Estimates, from a fitted model

For each compound: ML-estimated band gap [electron volts]; ML-estimated incompressibility [GPa]; ML-estimated volume per atom [Å³ per atom]; ML-estimated shear modulus [GPa]
Pd0.95Pt0.05Y2S4 is 1.2, 78, 21.2, 33.0
NdMn0.75B0.25O3 is 1.5, 153, 11.88, 62
Ca7 Mg3 O21 Te4 is 4.4, 141, 11.69, 82
Ce0.81Gd0.19O2 is 3.1, 197, 13.36, 80
Nb1 O5 Ta1 is 3.5, 124, 14.93, 58
Ce4Se3NCl3 is 2.4, 58, 25.0, 27.0
Ca3Si0.91Ge0.09O is 0.8, 67, 21.1, 45.0
Pb1 S3 Tl2 is 1.1, 26.4, 26.4, 12.3
Ga2SnGeO6 is 3.4, 78, 13.43, 38.7
SrSbNO2 is 2.5, 61, 16.18, 34.4
C4 N4 O5 Sr2 Zn1 is 4.7, 54, 12.70, 24.9
As3 Cs3 Pd2 Se10 is 1.3, 15.5, 30.9, 7.4
As1 Mg2 O6 Sc1 (No. 36) is 5.3, 135, 11.24, 73
Cu6Ge6O23.9S0.1H12 is 3.7, 62, 10.08, 32.5
Bi1 Na1 O6 Ru2 (No. 161) is 0.29, 156, 11.74, 59
Na1 P1 S4 Sn1 (No. 58) is 2.5, 20.3, 24.3, 11.6
ordered Mg0.375Cd0.625O is 3.2, 145, 11.76, 61
Ba2P1.35Bi0.65S5 (P21) is 2.4, 32.5, 26.8, 16.8
Cd5 S7 Sb4 Te4 is 1.4, 33.6, 26.8, 15.2
KSe is 1.7, 18.3, 35.3, 8.7
Rb2MoSe0.31S0.69O6 (No. 62) is 3.2, 24.3, 17.74, 13.4
Ag1 I6 Rb2 Y1 is 3.2, 15.1, 41.6, 7.0
TlSnAuS3 is 1.7, 24.7, 25.0, 12.0
Cd0.75Zn0.25Se is 1.8, 55, 26.7, 18.0